Estimates, from a fitted model

# ML-estimated Debye temperature [kelvin]; ML-estimated shear modulus [GPa]; ML-estimated incompressibility [GPa]
W6Ru6C = 380 138 353
Cr2SrP2 = 345 40.5 71
In8Mn4Er = 248 39.6 70
hexagonal Si2Rh (space group P6222, #180) = 386 50 185
SnBaCl = 186 15.9 33.2
Y3NaGeS7 = 321 31.5 67
VCr0.5Ti0.5Pd6 = 322 72 182
Al2Be3Ge6O18 = 602 63 154
Ir4NdAs4 = 275 72 168
NbSiOs = 329 123 252
AsSe2 = 166 11.5 17.0
CuZn2Ca2P2O2 = 349 49.6 83
Pt3Zr6Ba = 217 37.8 102
Na3AlBi2 (space group P21/c) = 178 12.2 25.7
AsLuNi = 306 60 118
Na0.88Nb3H0.39N3.61 = 526 128 217